Estimates, from a fitted model

ML-estimated volume per atom [Å³]
Ta₀.₃₆W₀.₆₄B | 10.5
TlHfBr₅ | 33
RhFeSe2O | 16.2
F₆K₂Sn | 15.2
Ba₄F₄Ga₃S₆ | 22
RbFeHgAs2O8 | 14.9
MnRh₄Se₈ | 19.0
Nd4PrInGeO11 | 14.6
Hg₃SiCl₃ | 27
SrCuS₂AsO | 19.7
La₃Ni₅O₃₁Se₆Tb₃ | 12.8
Li₃VP₃O₉N | 11.1
Cs2PbBr6 | 36
Ba₅SrSb₂O₁₁ [#63] | 16.8
Er2Fe5F21 [P-1] | 13.9
H₂Mg₃Na₂O₂₀P₆ | 11.1